Approximate values from a learned model (not first-principles results).

crystal	space group	functional	refractive index n<sub>c</sub> at 589 nm
MgSe2	Pnnm	ML-r2SCAN+rVV10 shifted to the HSE06 gap	2.8
EuLa<sub>3</sub>LiN<sub>4</sub>F	P-1	ML-r2SCAN shifted to the HSE06 gap	2.7
PuPb<sub>2</sub>Li<sub>2</sub>O<sub>6</sub>	P-3	ML-r2SCAN+rVV10 shifted to the HSE06 gap	2.3
Ni3Po2O5(OH)4	P31m	ML-r2SCAN+U+rVV10 shifted to the HSE06 gap	2.0